Formula & Space group & Case & Theory & Remark & Result \\
\hline
Co3CuAl intermetallic & P2_1/m & - & ML-r2SCAN & - & ρ × λ (worst axis) 13.7 ×10⁻¹⁶ Ω m² \\
(NH4)2BeF4 & P2_12_12_1 & - & ML-r²SCAN+rVV10 & - & atomic volume 7.72 Å^3/atom \\
Sr2HfNbN4 (strontium hafnium niobium nitride) & P2/m & - & ML-r2SCAN & - & Pugh's ratio B/G 1.39 \\
Zr4Ti8GaSiN7 & P-6m2 & - & ML-r2SCAN & - & interband imaginary permittivity ε″ at 3 eV 11.9 \\
Ti6Tl3O2Ru & C2/m & - & ML-r2SCAN & - & minimum unscreened ħω_p over polarizations 1.72 eV \\
Ca2AlGe (calcium aluminum germanide) & Amm2 & - & ML-r2SCAN & - & r.m.s. Fermi speed 4.91 ×10⁵ m/s \\
BaSrZnTe3 & Cmcm & - & ML-r²SCAN+rVV10 & - & electron effective mass along c 0.75 m_e \\
In2CoPS3 & Pnma & P vacancy & ML-r²SCAN with HSE06 band edges & further charges may be stable & trap depth E_c − E_t (0/-) 0.54 eV \\